At the ML-r2SCAN+U level, the (10-11) surface of trigonal magnesium antimonate (MgSb2O6) [P-31m] shows a half the trace of the surface stress tensor (tensile positive) of 0.81 N/m.